# ML estimates for possibly hypothetical materials

With ML-HSE06 + spin-orbit coupling, we obtain for the InAsP (87.5% P)/AlAs heterojunction on MgS₀.₉₃₇₅Te₀.₀₆₂₅(110) (remark: this method failed a lab check) a hole barrier from the first layer into the second of 0.3 eV.

With ML-HSE06 + spin-orbit coupling, we obtain for the InGaP (93.75% In)/InAlP (81.25% In) heterojunction on InAs(001) (remark: this method failed a lab check) a hole barrier from the first layer into the second of 0.0 eV.

Calculations on In0.3125Ga0.6875As0.75Sb0.25/In0.125Al0.5Ga0.375As on In0.75Al0.25As(001) with ML-HSE06 + spin-orbit coupling (remark: this method failed a lab check) yield a hole barrier from the first layer into the second of 0.3 eV.

Calculations on ZnS0.5625Te0.4375/Al0.25Ga0.75P0.5Sb0.5 on GaAs(001) with ML-HSE06 + spin-orbit coupling (remark: this method failed a lab check) yield a hole barrier from the first layer into the second of -0.8 eV.

With ML-HSE06 + spin-orbit coupling, we obtain for Al0.375Ga0.625As0.375Sb0.625/In0.25Al0.75As0.375Sb0.625 on Si(001) (remark: this method failed a lab check) a hole barrier from the first layer into the second of 0.1 eV.

Calculations on the GaAs/InGaP (62.5% In) heterojunction on GaSb(001) with ML-HSE06 + spin-orbit coupling (remark: this method failed a lab check) yield a hole barrier from the first layer into the second of 0.4 eV.

With ML-HSE06 + spin-orbit coupling, we obtain for the ZnCdSe (68.75% Zn)/ZnSe heterojunction on GaAs(110) (remark: this method failed a lab check) a hole barrier from the first layer into the second of 0.1 eV.

Calculations on the InGaAs (68.75% In)/In₀.₄₃₇₅Al₀.₅₆₂₅As₀.₆₂₅P₀.₃₇₅ heterojunction on InP(001) with ML-HSE06 + spin-orbit coupling (remark: this method failed a lab check) yield a hole barrier from the first layer into the second of 0.4 eV.

Calculations on the ZnSeTe (56.25% Te)/Hg₀.₁₈₇₅Mg₀.₈₁₂₅S₀.₄₃₇₅Te₀.₅₆₂₅ heterojunction on ZnTe(001) with ML-HSE06 + spin-orbit coupling (remark: this method failed a lab check) yield a hole barrier from the first layer into the second of 0.5 eV.

Calculations on the GeSn (9.375% Sn)/SiGe (3.125% Ge) heterojunction on Si(001) with ML-HSE06 + spin-orbit coupling (remark: this method failed a lab check) yield a hole barrier from the first layer into the second of 1.2 eV.

With ML-HSE06 + spin-orbit coupling, we obtain for In0.4375Ga0.5625As0.625P0.375/AlAs0.5P0.5 on GaSb(001) (remark: this method failed a lab check) a hole barrier from the first layer into the second of 0.4 eV.

With ML-HSE06 + spin-orbit coupling, we obtain for the AlGaAs (25% Al)/AlAsP (18.75% P) heterojunction on In₀.₁₈₇₅Ga₀.₈₁₂₅P(110) (remark: this method failed a lab check) a hole barrier from the first layer into the second of 0.6 eV.